# Surrogate-model predictions for real and hypothetical materials

We ran ML-HSE06 hybrid DFT on CaGaAlSe4 (No. 40) and found that its predicted band gap is 3.11 eV. When Ba5Li4Mg3O3 (Immm) is calculated with ML-r2SCAN meta-GGA, the plasma frequency is 2.19 eV. When Sr2FeCrO8 (No. 156) is calculated with ML-r2SCAN meta-GGA, the bulk modulus is 67 GPa. When a Te antisite on the Hg site in Mg3HgTe4 (No. 31) (in the growth that favours it most) is calculated with ML-r²SCAN with HSE06 band edges (remark: further charges may be stable), the formation energy with Fermi level in mid gap is 1.53 eV. When the (0 0 1) Al3Ga4CoB8Mo6 surface (No. 10) is calculated with ML-r2SCAN meta-GGA, the work function is 4.15 eV. We ran ML-DFT (PBEsol) on Na2CdTe2 (Ibam) and found that its predicted band gap is 1.45 eV. We ran ML-r2SCAN meta-GGA on amorphous Zn51Al30La19 oxide (remark: a learned potential made the glass) and found that its static dielectric constant is 14.0. When CrMnPtGa (No. 216) is calculated with ML-r2SCAN meta-GGA, the shear modulus is 51 GPa. We ran ML-r²SCAN with HSE06 band edges on a S dopant on a F site in CsAu2F7 (No. 15) (remark: further charges may be stable) and found that its transition level above valence band (+1/0) is 1.85 eV. We ran ML-r2SCAN meta-GGA on the (1 1 3) perovskite YRuO3 surface and found that its adsorption energy of H by r2SCAN is -1.13 eV. When TiP2O7 (No. 2) is calculated with ML-r2SCAN meta-GGA, the predicted band gap is 3.35 eV. When PtAu2Zn (P4/mmm) is calculated with ML-r2SCAN meta-GGA, the formation energy is -0.26 eV per atom.